Predictions of a model fitted to DFT for real and hypothetical materials (not calculations)

crystal	space group	case	theory	result
YCuO2	P2/c	at a temperature of 300 K	ML-DFT (r2SCAN)	isotopically pure lattice thermal conductivity 11.0 W/(m K)
Ti2Cu6S3OF20	C2/m	at 300 K	ML-DFT (r2SCAN)	isotopically pure lattice thermal conductivity 0.97 W/(m K)
ScInO3	Pnma	at a temperature of 300 K	ML-DFT (r2SCAN)	isotopically pure lattice thermal conductivity 3.17 W/(m K)
BaCuScTe3	Cmcm	at a temperature of 300 K	ML-DFT (r2SCAN)	isotopically pure lattice thermal conductivity 1.68 W/(m K)
ZnAl2O4	C2	temperature: 300	ML-DFT (r2SCAN)	mean lattice thermal conductivity with one isotope of each element at 300 K by the Boltzmann equation in r2SCAN 19.9 W/(m K)
AgMg2InO4	Pmn21	temperature: 300	ML-r2SCAN+rVV10	mean lattice thermal conductivity with one isotope of each element at 300 K by the Boltzmann equation in r2SCAN 4.5 W/(m K)
Li3MgSnBiS6	Pmn21	at 300 K	ML-DFT (r2SCAN)	isotopically pure lattice thermal conductivity 2.34 W/(m K)
MnWO4	I41/a	-	ML-DFT (r2SCAN)	mean lattice thermal conductivity with one isotope of each element at 300 K by the Boltzmann equation in r2SCAN 2.36 W/(m K)
CuMgGaSe3	Cm	temperature: 300	ML-r2SCAN+rVV10	mean lattice thermal conductivity with one isotope of each element at 300 K by the Boltzmann equation in r2SCAN 6.6 W/(m K)
SrCaAlSbO6	Pc	at a temperature of 300 K	ML-DFT (r2SCAN)	isotopically pure lattice thermal conductivity 4.6 W/(m K)
CaZnO2	P3m1	at 300 K	ML-DFT (r2SCAN)	isotopically pure lattice thermal conductivity 11.6 W/(m K)
Be3Al6In3CoSe16	P-3m1	-	ML-r2SCAN+rVV10	mean lattice thermal conductivity with one isotope of each element at 300 K by the Boltzmann equation in r2SCAN 4.2 W/(m K)
Al8InGa7As16	P21/c	at a temperature of 300 K	ML-DFT (r2SCAN)	isotopically pure lattice thermal conductivity 20.7 W/(m K)
LaGeO2N	C2/c	at a temperature of 300 K	ML-DFT (r2SCAN)	isotopically pure lattice thermal conductivity 3.05 W/(m K)
K2TiP6I10	R3	temperature: 300	ML-r2SCAN+D4	mean lattice thermal conductivity with one isotope of each element at 300 K by the Boltzmann equation in r2SCAN 0.241 W/(m K)
Ti12GeW2O32	C2	temperature: 300	ML-DFT (r2SCAN)	mean lattice thermal conductivity with one isotope of each element at 300 K by the Boltzmann equation in r2SCAN 3.21 W/(m K)
CsRb2VTe4	Cmc21	-	ML-r2SCAN+rVV10	mean lattice thermal conductivity with one isotope of each element at 300 K by the Boltzmann equation in r2SCAN 0.277 W/(m K)
ZnN2H4Te	P21	at a temperature of 300 K	ML-DFT (r2SCAN)	isotopically pure lattice thermal conductivity 3.24 W/(m K)
AgBe2GaSe4	Pmn21	at a temperature of 300 K	ML-r2SCAN+rVV10	isotopically pure lattice thermal conductivity 4.6 W/(m K)
Al48SnGe11O96	C2/m	at a temperature of 300 K	ML-DFT (r2SCAN)	isotopically pure lattice thermal conductivity 21.5 W/(m K)
MgZnHg3Ge7Te12	P-1	temperature: 300	ML-r2SCAN+rVV10	mean lattice thermal conductivity with one isotope of each element at 300 K by the Boltzmann equation in r2SCAN 0.61 W/(m K)
CsRb4Be2AgH10	C2	temperature: 300	ML-DFT (r2SCAN)	mean lattice thermal conductivity with one isotope of each element at 300 K by the Boltzmann equation in r2SCAN 0.78 W/(m K)
Li2MnSiO4	Pc	at a temperature of 300 K	ML-r2SCAN+U	isotopically pure lattice thermal conductivity 9.6 W/(m K)
Sr3Ga2P4	C2/c	at a temperature of 300 K	ML-DFT (r2SCAN)	isotopically pure lattice thermal conductivity 2.37 W/(m K)
Rb2Sr2Zr3P6S22	C2/m	temperature: 300	ML-r2SCAN+rVV10	mean lattice thermal conductivity with one isotope of each element at 300 K by the Boltzmann equation in r2SCAN 0.51 W/(m K)
Zn9In4Ga3AgTe20	Aea2	-	ML-DFT (r2SCAN)	mean lattice thermal conductivity with one isotope of each element at 300 K by the Boltzmann equation in r2SCAN 2.59 W/(m K)
Na2Pd3Se4	Fddd	at a temperature of 300 K	ML-DFT (r2SCAN)	isotopically pure lattice thermal conductivity 1.12 W/(m K)
Lu2Rh4O9	P-3c1	temperature: 300	ML-DFT (r2SCAN)	mean lattice thermal conductivity with one isotope of each element at 300 K by the Boltzmann equation in r2SCAN 13.4 W/(m K)
TlPbLaSi3O9	P-1	temperature: 300	ML-r2SCAN+rVV10	mean lattice thermal conductivity with one isotope of each element at 300 K by the Boltzmann equation in r2SCAN 1.02 W/(m K)
TlPSe2S	Immm	at a temperature of 300 K	ML-r2SCAN+rVV10	isotopically pure lattice thermal conductivity 0.40 W/(m K)
K2Sc2PaSe6	R3	at a temperature of 300 K	ML-r2SCAN+rVV10	isotopically pure lattice thermal conductivity 1.69 W/(m K)
NaSr2CaHf3TaO12	P1	temperature: 300	ML-DFT (r2SCAN)	mean lattice thermal conductivity with one isotope of each element at 300 K by the Boltzmann equation in r2SCAN 2.08 W/(m K)